Surrogate-model predictions

## β-Ga2O3, Ag on Ga's site next to interstitial O
ML-HSE06 results
binding energy (positive if they attract) (Ag_Ga(+1) + O_i(+1) → Ag_Ga–O_i(+2)): 0.69 eV

## 2H-WS2 (P63/mmc), nearest-neighbor pair of an O interstitial and Cd in place of one W atom
ML-estimated HSE06 results
fixed-charge binding energy (q = 0): 0.54 eV

## rock-salt MgO, B_Mg substitutional defect and the S-on-O substitution on neighbouring sites
surrogate HSE06 results
association energy for B_Mg(0) + S_O(0) → B_Mg–S_O(0): 1.5 eV

## crystalline InGaZnO4, with Ga and Zn ordered in rows, one Zr atom in place of a host Ga atom adjacent to substitutional Si on the In site
surrogate HSE06 results
binding energy (positive if they attract) (Fermi level at the valence band's top): -0.05 eV

## 2H-WSe2 (P63/mmc), La substituting for W directly beside substitutional S on the Se site
surrogate HSE06 results
energy lowering upon pairing, La_W(-1) + S_Se(0) → La_W–S_Se(-1): 0.3 eV

## hexagonal GaN, Ge-on-Ga substitution as a nearest neighbour of one Hf atom in place of a host Ga atom
ML-predicted HSE06 results
remark: shallow levels aren't counted
+2/0 thermodynamic level (from VBM): 3.19 eV

## wurtzite AlN (P63mc), Hf on Al's site next to Ni on Al's site
ML-predicted HSE06 results
remark: shallow levels aren't counted
transition level above valence band (+1/0): 0.88 eV

## Ge (Fd-3m), migration of interstitial Mn, diamond-cubic, charge +2
ML-estimated r2SCAN results
migration barrier: 0.44 eV

## ZnTe, +1 state of interstitial Mo atoms, zinc-blende
estimated HSE06 results
kinetic barrier to long-range diffusion: 1.1 eV

## α-Al2O3, 0 state of interstitial Hf atoms
surrogate r2SCAN results
kinetic barrier to long-range diffusion: 2.34 eV

## AlAs (F-43m), Nb migration by the interstitial mechanism, zinc-blende, charge +2
ML-estimated r2SCAN results
activation energy for migration: 1.97 eV

## zinc-blende SiGe, complex of C substituting for Si and a N atom at an interstitial site, an ordered alloy
ML-predicted HSE06 results
binding energy (Fermi level at mid-gap): 0.81 eV

## HfO2, Hf-site Ag with an adjacent Hf vacancy in the -6 charge state, monoclinic
estimated r2SCAN results
kinetic barrier to long-range diffusion: 2.47 eV

## 3C-SiC, C_Si-Li_i complex
estimated HSE06 results
binding energy (positive if they attract) (Fermi level at the conduction band's bottom): 0.37 eV

## ZrSiO4 (I41/amd), Cu on Si's site next to Te on O's site
ML-HSE06 results
pair binding energy (Cu_Si(-2) + Te_O(0) → Cu_Si–Te_O(-2)): 1.35 eV

## quartz-type GeO2, Zr on the Ge sublattice in the first coordination shell of Ta occupying one Ge site
surrogate HSE06 results
binding energy (positive if they attract) (Ta_Ge(+1) + Zr_Ge(0) → Ta_Ge–Zr_Ge(+1)): 0.15 eV